These calculated values have been blurred a little, so none is exact.

Approximate HSE06 hybrid DFT | Be_i migration in 3C-SiC (F-43m, cubic, 2+ charge state) | migration barrier (in all three dimensions) | 2.65 eV
For the transition level below conduction band (-1/-2) of a nearest-neighbor O_S–V_W pair in tungstenite (WS2) (P6_3/mmc, hexagonal), approximate HSE06 hybrid DFT yields about 0.9 eV.
The approximate HSE06 hybrid DFT result for the binding energy (positive if they attract) (between neutral defects) of a nearest-neighbor C_N–S_N pair in wurtzite GaN (P6_3mc, hexagonal) is about 2.5 eV.
With exchange and correlation described by approximate r²SCAN+rVV10 with HSE06 band edges, the electron barrier for a TaN (110) contact to single-layer SnO (remark: the sheet didn't stay whole; this method failed a lab check: a barrier's change between two contacts, against spectra) is 1.95 eV.
If you need the metastable transition level above valence band (-3/-4) for a nearest-neighbor C_Al–Ga_Al pair in alpha-Al2O3 (remark: C_Al–Ga_Al(-4) has rearranged away from the named sites; the host may rearrange around C_Al–Ga_Al(-4); C_Al–Ga_Al(-4) may not be converged), approximate r2SCAN meta-GGA gives about 5.27 eV.
The approximate r²SCAN+rVV10 with HSE06 band edges prediction for the hole barrier of I4/mmm Y2BiO2(101) on Pmn21 Ag3PSe4(010) (remark: this method failed a lab check: a barrier's change between two metals on one substrate) is 0.77 eV.
If approximate r2SCAN meta-GGA is used for the Zn–vacancy pair moving on the Cd sublattice in zinc blende CdTe (F-43m, cubic, 2- charge state), the resulting top of the highest hop in which the guest moves is 1.23 eV.
The entry for a nearest-neighbor Sn_Si–Sn_Si pair in Si-I records the approximate r2SCAN meta-GGA lowest energy found relative to the nearest pair (charge 0, 3.85 Å apart) as 0.0 eV.
Note that the approximate HSE06 hybrid DFT transition level below conduction band (0/-1) for Nb_Hf in monoclinic HfO2 is 0.8 eV.
Approximate HSE06 hybrid DFT puts the binding energy (positive if they attract) (between neutral defects) for a nearest-neighbor N_O–H_i pair in zircon-type HfSiO4 at about 5.09 eV.
In this work, the metastable transition level above valence band (+1/0) for a vacancy of O next to a vacancy of O in α-quartz SiO2 (P3221) at the approximate HSE06 hybrid DFT level is about 2.49 eV.
At the approximate r²SCAN+rVV10 level, the work of separation for a PtSn2 (110) (Fm-3m)/WTe2 (001) (Pmn2_1) stack is about 0.12 J/m².
We consider a nearest-neighbor P_C–S_C pair in C (Fd-3m, cubic) (remark: P_C–S_C(+3) may not be converged), for which the approximate r2SCAN meta-GGA lowest energy found relative to the nearest pair (charge +3, 2.95 Å apart) is about -1.9 eV.
